compound & symmetry & functional & refractive index n \\
\hline
BiSrO$_2$Cl & Cmcm & ML-r2SCAN & 1.95 \\
CaZnTi$_2$O$_6$ & R$\bar{3}$ & ML-r²SCAN+U and HSE06 & 2.02 \\